Please note that all values here are machine-learned estimates of the indicated method's results, not actual calculations or measurements. Some random noise has been added.

If you need the pair binding energy (neutral charge states, negative if unbound) for monolayer MoSe2 containing one Ag atom adsorbed on the sheet and a single In atom replacing Mo as nearest neighbours, estimated HSE06 gives 1.5 eV.
In estimated HSE06, the neutral-pair binding energy associated with La on the In sublattice with a single Nb interstitial as its nearest neighbour in In2O3 is -0.3 eV.
The estimated HSE06 result for the defect-defect binding energy of one Cr atom in an interstitial position in the first coordination shell of the Te-on-O substitution in MgO (remark: all defects neutral) is 1.50 eV.
Estimated binding energy (cost of moving the two defects far apart, all species neutral) for Y at a site normally held by Mo next to a single F adatom in monolayer MoSe2 (estimated HSE06): 1.34 eV.
For the O monovacancy directly beside Fe at a site normally held by Zr in monoclinic ZrO2 (remark: all defects neutral), estimated HSE06 gives the binding energy as 3.7 eV.
Within estimated HSE06, the pair binding strength (energy by which the neutral pair lies below its separate neutral constituents) for Cu occupying one Ti site in the first coordination shell of a single O vacancy in rutile TiO2 comes to 4.1 eV.
For the binding energy (separated minus paired, all defects neutral) for the nearest-neighbour pair of a single Na interstitial and the Nb interstitial in Ga2O3 (C2/m), the estimated HSE06 value is -0.5 eV.
The estimated HSE06 value of the defect-pair binding energy (all species neutral, positive for attraction) for wurtzite ZnO with Na occupying one Zn site sitting right next to the Pt_Zn substitutional defect is 2.28 eV.
Estimated HSE06 predicts the pair stabilization energy (energy saved by combining two neutral defects into a neutral complex) for an interstitial vanadium atom as a nearest neighbour of Al on the Y sublattice in Y2O3 (Ia-3) to be 1.8 eV.
The estimated HSE06 number for the binding energy of Na at an interstitial site directly beside a single Ru interstitial in GaAs (remark: all defects neutral) is 1.0 eV.
When substitutional Ru on the Zn site and an interstitial W atom on neighbouring sites in zinc-blende ZnTe is treated with estimated HSE06, the pair binding energy (neutral charge states, negative if unbound) is 2.0 eV.
The binding energy (cost of moving the two defects far apart, all species neutral) that estimated HSE06 assigns to a single W interstitial and the Sr_W substitutional defect side by side in WSe2 (P63/mmc) is 1.2 eV.
Based on estimated HSE06, the pair binding energy (neutral charge states, negative if unbound) for one In atom in place of a host Al atom paired with one Nb atom in place of a host Al atom at nearest-neighbour distance in Al2O3 (C2/m) is estimated at 1.0 eV.
